Estimated by a model fitted to DFT

{"compound": "Fm-3m Co2FeSi(111) on P4/nmm BaHI(001)", "method": "ML-r2SCAN+rVV10", "remark": "this method failed a lab check: work of separation", "work of separation W_sep [J m-2]": 0.5}
{"compound": "β′-TaRu(110) with a hexagonal technetium(101̄1) overlayer", "method": "ML-r2SCAN+rVV10", "work of separation W_sep [J m-2]": 5.46}
{"compound": "Fm-3m Co2MnGa(110) on Pnma La2TiO5(001)", "method": "ML-r2SCAN+rVV10", "remark": "this method failed a lab check: work of separation", "work of separation W_sep [J m-2]": 1.87}
{"compound": "cubic RuGe(100) with a cubic SiC₂N₄(100) overlayer", "method": "ML-r2SCAN+rVV10", "work of separation W_sep [J m-2]": 1.61}
{"compound": "Chevrel-phase Mo₃Te₄(011̄2) with a hexagonal molybdenum monocarbide (112̄0) overlayer", "method": "ML-r2SCAN+rVV10", "work of separation W_sep [J m-2]": 1.66}
{"compound": "tetragonal diiron boride (211) with a hexagonal praseodymium(0001) overlayer", "method": "ML-r2SCAN+rVV10", "work of separation W_sep [J m-2]": 3.06}
{"compound": "hexagonal dihafnium sulfide (0001) with a D03 LaMg₃(111) overlayer", "method": "ML-r2SCAN+rVV10", "work of separation W_sep [J m-2]": 2.41}
{"compound": "P41212 TeO2(101) on Fm-3m CsF(100)", "method": "ML-r2SCAN+rVV10", "work of separation W_sep [J m-2]": 0.38}
{"compound": "stannite silver zinc tin sulfide (001) with a tetragonal zinc silicon arsenide (100) overlayer", "method": "ML-r2SCAN+rVV10", "work of separation W_sep [J m-2]": 0.47}
{"compound": "orthorhombic zinc orthostannate (001) [spinel (100)] with a C15 NdMg₂(100) overlayer", "method": "ML-r2SCAN+rVV10", "remark": "this method failed a lab check: work of separation", "work of separation W_sep [J m-2]": 2.95}
{"compound": "Im-3m Nb(110) on F-43m ScPtSb(100)", "method": "ML-r2SCAN+rVV10", "remark": "this method failed a lab check: work of separation", "work of separation W_sep [J m-2]": 2.52}
{"compound": "chalcopyrite magnesium germanium phosphide (101) with a CrB-type nickel monoboride (010) overlayer", "method": "ML-r2SCAN+rVV10", "remark": "this method failed a lab check: work of separation", "work of separation W_sep [J m-2]": 1.47}
{"compound": "tetragonal Ta₃B₂(111) with a tetragonal tungsten disilicide (101) overlayer", "method": "ML-r2SCAN+rVV10", "work of separation W_sep [J m-2]": 4.31}
{"compound": "orthorhombic Sr₃Sn₂O₇(100) with a tetragonal lead chlorofluoride (001) overlayer", "method": "ML-r2SCAN+rVV10", "work of separation W_sep [J m-2]": 0.57}
{"compound": "spinel zinc thioaluminate (100) with a rhombohedral barium hexafluorogermanate (101̄0) overlayer", "method": "ML-r2SCAN+rVV10", "work of separation W_sep [J m-2]": 0.45}
{"compound": "cubic cesium tellurium bromide (111) with a cubic cobalt aluminide (110) overlayer", "method": "ML-r2SCAN+rVV10", "remark": "this method failed a lab check: work of separation", "work of separation W_sep [J m-2]": 0.33}
{"compound": "rhombohedral bismuth ferrite (112̄0) with a hexagonal Hf₅Al₃N(101̄0) overlayer", "method": "ML-r2SCAN+rVV10", "remark": "this method failed a lab check: work of separation", "work of separation W_sep [J m-2]": 3.71}
{"compound": "hexagonal gallium nitride (0001)A with a monoclinic tantalum triselenide (101̄) overlayer", "method": "ML-r2SCAN+rVV10", "remark": "this method failed a lab check: work of separation", "work of separation W_sep [J m-2]": 0.84}
{"compound": "orthorhombic Sr₃GeO(010) with an A15 Nb₃Au(100) overlayer", "method": "ML-r2SCAN+rVV10", "remark": "this method failed a lab check: work of separation", "work of separation W_sep [J m-2]": 2.02}
{"compound": "trigonal CaMg₂Sb₂(101̄1) with an orthorhombic nickel monosilicide (001) overlayer", "method": "ML-r2SCAN+rVV10", "remark": "this method failed a lab check: work of separation", "work of separation W_sep [J m-2]": 1.16}
{"compound": "L12 VRh₃(111) with a cubic TmMg(110) overlayer", "method": "ML-r2SCAN+rVV10", "work of separation W_sep [J m-2]": 3.86}
{"compound": "cubic TiRu(100) with a MAX-phase Ti₂GaN(0001) overlayer", "method": "ML-r2SCAN+rVV10", "work of separation W_sep [J m-2]": 5.3}
{"compound": "tetragonal TiAlN₂(110) [rock salt (100)] with a fcc platinum(111) overlayer", "method": "ML-r2SCAN+rVV10", "work of separation W_sep [J m-2]": 3.13}
{"compound": "orthorhombic osmium diphosphide (101) with a tetragonal strontium disulfide (001) overlayer", "method": "ML-r2SCAN+rVV10", "work of separation W_sep [J m-2]": 2.26}